CaZnTi2O6 (R3) by ML-r2SCAN → largest thickness coupling k2 2.40 %
trigonal BaPbRhN6 (P312, No. 149) by ML-r2SCAN → Poisson ratio 0.341
trigonal YMgTeO6 (P-31c, No. 163) by ML-r2SCAN → bulk over shear modulus 2.35
Ba3SrZn2 (P4/mmm) by ML-r2SCAN → states at Fermi level with spin-orbit coupling 0.84 per eV per atom
monoclinic Nd3Fe2Al2P4 (Pm, No. 6) by ML-r2SCAN → sunlight absorbed by an opaque piece 54.2 %
Rh2FTe (P21/c) by ML-r2SCAN → states at Fermi level 0.356 per eV per atom
hexagonal Li6MnO4 (P6_3mc, No. 186) by ML-r2SCAN+U → log moment slope with log volume 0.04
tetragonal MgFe3Cu2Al4 (P4/mmm, No. 123) by ML-r2SCAN → states at Fermi level 0.392 per eV per atom